Estimates for ideal, clean interfaces

compound, method, work of separation (WoS) [J m-2]
P63/mmc ruthenium(10-11) on Cmcm nickel monoboride (010), estimated r2SCAN+rVV10, 3.84